# Machine-learning estimates for possibly hypothetical materials (not calculations)

## Al2Cu2NiLa [P-3m1]
ML-r2SCAN results
longitudinal sound velocity: 5.04 km/s